- Rb2CdSiSe4 (I-42m), (100)-oriented surface: ML-r2SCAN VBM depth below vacuum 5.69 eV
- Cd2Te2As2Se2S (P-1), (111) surface: ML-r²SCAN+rVV10 VBM depth below vacuum 5.33 eV
- GdS2Br2 (C2/m), (001)-oriented surface: ML-r²SCAN+rVV10 VBM depth below vacuum 6.42 eV
- LaScO3 (R-3c), (10-14)-oriented surface: ML-r2SCAN VBM depth below vacuum 6.06 eV
- ZrO2 (Pa-3), (100) surface: ML-r2SCAN VBM depth below vacuum 7.28 eV
- Be3AlAsS3 (Pmn21), (110) surface: ML-r2SCAN VBM depth below vacuum 6.13 eV
- Cs2NaSb2NO9 (C2/c), (110)-oriented surface: ML-r2SCAN VBM depth below vacuum 4.89 eV
- BaZnCdSe3 (Cmcm), (001)-oriented surface: ML-r2SCAN VBM depth below vacuum 5.22 eV
- CaH4P2O8 (P-1), (010)-oriented surface: ML-r2SCAN VBM depth below vacuum 7.80 eV
- Eu2SiSe4 (P21/m), (12-1)-oriented surface: ML-r2SCAN VBM depth below vacuum 3.29 eV
- AlIrSe3 (Pnma), (112)-oriented surface: ML-r2SCAN VBM depth below vacuum 5.50 eV
- Cs2O2 (Immm), (011) surface: ML-r2SCAN VBM depth below vacuum 1.63 eV
- Na5TaO5 (I422), (100)-oriented surface: ML-r2SCAN VBM depth below vacuum 3.57 eV
- Cs12Mn5Br2Cl5F15 (I4/mcm), (100)-oriented surface: ML-r²SCAN+U+rVV10 VBM depth below vacuum 4.38 eV
- Li2Ta2Nb2O11 (Pm), (11-1)-oriented surface: ML-r²SCAN+rVV10 VBM depth below vacuum 7.22 eV
- Ba3GaTiN4 (P1), (010)-oriented surface: ML-r2SCAN VBM depth below vacuum 1.73 eV
- CaGe2P2 (P42mc), (101)-oriented surface: ML-r²SCAN+rVV10 VBM depth below vacuum 4.24 eV
- BaAg2GeS4 (I-42m), (100) surface: ML-r²SCAN+rVV10 VBM depth below vacuum 5.36 eV
- Cd4PoO6 (R-3c), (11-20) surface: ML-r2SCAN VBM depth below vacuum 5.03 eV
- Ce4Ta2MnVN12 (P2), (10-1) surface: ML-r2SCAN VBM depth below vacuum 4.30 eV
- TlNa3Ga4Te6 (C2/m), (10-1)-oriented surface: ML-r²SCAN+rVV10 VBM depth below vacuum 4.65 eV
- CrBrCl4 (P21/c), (100) surface: ML-r2SCAN VBM depth below vacuum 7.31 eV
- CaBe8N6 (C2/m), (20-1) surface: ML-r2SCAN VBM depth below vacuum 3.79 eV
- Li2InGaS4 (I-42m), (001)-oriented surface: ML-r2SCAN VBM depth below vacuum 5.21 eV
- In3AlO6 (Pna21), (110)-oriented surface: ML-r²SCAN+rVV10 VBM depth below vacuum 6.22 eV
- Ra3AlN3 (P63/m), (0001)-oriented surface: ML-r2SCAN VBM depth below vacuum 2.39 eV
- TlBiTiO4 (P21/c), (10-3)-oriented surface: ML-r2SCAN VBM depth below vacuum 5.50 eV
- LuBi2O4Cl (P4/mmm), (001)-oriented surface: ML-r2SCAN VBM depth below vacuum 6.98 eV
- CaRuO4 (P-1), (1-10)-oriented surface: ML-r2SCAN VBM depth below vacuum 5.66 eV
- SmBO3 (C2/c), (010)-oriented surface: ML-r²SCAN+U (remark: 4f levels left out) VBM depth below vacuum 6.32 eV
- ZrAl3Co3H2O10 (P21/m), (102)-oriented surface: ML-r²SCAN+U VBM depth below vacuum 5.01 eV
- Li2CaTiO4 (Pnma), (121) surface: ML-r2SCAN VBM depth below vacuum 5.85 eV